Surrogate-model predictions

ferroelectric orthorhombic HfO2, N at a site normally held by O immediately neighbouring As substituting for O by ML-HSE06 → pair binding energy for a Fermi level at mid-gap 0.2 eV